Crystal  Space group  Case  Method  Remark  Result
Al0.5625Ga0.4375As0.0625Sb0.9375/InP on Si0.25Ge0.75(001)  -  -  ML-HSE06 with spin–orbit coupling  this method failed a lab check  electron barrier from Al<sub>0.5625</sub>Ga<sub>0.4375</sub>As<sub>0.0625</sub>Sb<sub>0.9375</sub> into InP -0.19 eV
Ca<sub>11</sub>Al<sub>14</sub>O<sub>32</sub>  C2  point defect Cl<sub>O</sub>, Δμ at the growth limit of lowest defect ΔH<sub>f</sub>  ML-r2SCAN with HSE06 band edges  further charges may be stable  formation energy with the Fermi level at midgap -0.30 eV
VCr<sub>4</sub>As<sub>3</sub>S  C2/m  -  ML-r2SCAN  -  G 63 GPa
NiAu2Cl8  P21/c  Cl vacancy, in the growth that favours it most  ML-r2SCAN with HSE06 band edges  further charges may be stable  formation energy with the Fermi level at midgap 1.00 eV
Ti3Mn4BiO8  P-3m1  -  ML-r2SCAN+U+rVV10  -  E<sub>f</sub> -2.31 eV atom⁻¹
a-La<sub>4</sub>Se<sub>96</sub>  -  -  ML-r2SCAN+rVV10  a learned potential made the glass  energy of formation from the elements 0.00 eV atom⁻¹
Nb<sub>2</sub>AlC contact to BP(110)  -  -  ML-r2SCAN with HSE06 band edges  this method failed a lab check  Schottky barrier Φ<sub>n</sub> 1.20 eV
Ti2MnNiY2Zn2  P-4m2  -  ML-r2SCAN  -  bulk modulus 85 GPa
monolayer MoSSe (S side down) on In(101)  -  -  ML-r2SCAN+rVV10 with HSE06 band edges  this method failed a lab check  Schottky barrier Φ<sub>n</sub> 0.18 eV
bilayer CuGeP2Se6  -  -  ML-r2SCAN+rVV10  this method failed a lab check  work of adhesion (W<sub>ad</sub>) 0.277 J/m2
Ga<sub>0.3125</sub>In<sub>0.6875</sub>As/Al<sub>0.8125</sub>Ga<sub>0.1875</sub>As<sub>0.8125</sub>P<sub>0.1875</sub> heterojunction, strained to GaAs (001)  -  -  ML-HSE06 with spin–orbit coupling  this method failed a lab check  electron barrier from In<sub>0.6875</sub>Ga<sub>0.3125</sub>As into Al<sub>0.8125</sub>Ga<sub>0.1875</sub>As<sub>0.8125</sub>P<sub>0.1875</sub> 0.66 eV
Sc<sub>3</sub>RhPt<sub>2</sub>  Ama2  point defect V<sub>Rh</sub> (q = 0), Rh-rich growth conditions  ML-r2SCAN  -  formation energy E<sub>f</sub> 1.69 eV